Estimates from a network trained on simulations (not simulated directly).

- Ti2Pd on Si(110): ML-r2SCAN with HSE06 band edges (remark: this method failed a lab check) φBn 0.35 eV
- HfGe2 in contact with SiGe(110): ML-r2SCAN with HSE06 band edges (remark: this method failed a lab check) φBn 0.68 eV
- HfNi2Si2 on Si(111), with segregated Mg: ML-r2SCAN with HSE06 band edges (remark: this method failed a lab check) φBn 0.48 eV
- TaIr3 in contact with AlGaN2(0001): ML-r2SCAN with HSE06 band edges (remark: this method failed a lab check) φBn 2.32 eV
- MgEr in contact with GaN(10-10): ML-r2SCAN with HSE06 band edges (remark: this method failed a lab check; 4f levels left out) φBn 0.74 eV
- YRh in contact with 3C-SiC(001): ML-r2SCAN with HSE06 band edges (remark: this method failed a lab check) φBn 0.52 eV
- ScPd on Si(111): ML-r2SCAN with HSE06 band edges (remark: this method failed a lab check) φBn 0.26 eV
- La5Si3 on H-terminated diamond(001): ML-r2SCAN with HSE06 band edges (remark: this method failed a lab check) φBn 3.49 eV
- Hf4CuSi4 on c-BN(001): ML-r2SCAN with HSE06 band edges (remark: this method failed a lab check) φBn 3.12 eV
- YAu in contact with O-terminated diamond(111): ML-r2SCAN with HSE06 band edges (remark: this method failed a lab check) φBn 4.48 eV
- YPt2 in contact with β-Ga2O3(010): ML-r2SCAN with HSE06 band edges (remark: this method failed a lab check) φBn 0.39 eV
- Pt2Si in contact with 6H-SiC(0001): ML-r2SCAN with HSE06 band edges (remark: this method failed a lab check) φBn 1.54 eV
- ScCu in contact with 3C-SiC(110): ML-r2SCAN with HSE06 band edges (remark: this method failed a lab check) φBn 0.51 eV
- HfGe in contact with GaN(000-1): ML-r2SCAN with HSE06 band edges (remark: this method failed a lab check) φBn 0.67 eV
- RhTe2 on Si(110), with segregated Ir: ML-r2SCAN with HSE06 band edges (remark: this method failed a lab check) φBn 0.61 eV
- TiSb in contact with O-terminated diamond(001): ML-r2SCAN with HSE06 band edges (remark: this method failed a lab check) φBn 2.71 eV